# Surrogate-model predictions for real and hypothetical materials

## orthorhombic TlFeCl₄ [No. 63], (010) facet
ML-r2SCAN+U results
ionization energy: 7.42 eV

## rhombohedral VBiO₃ [No. 167], (101̄4) facet
ML-DFT-r2SCAN results
ionization energy: 4.31 eV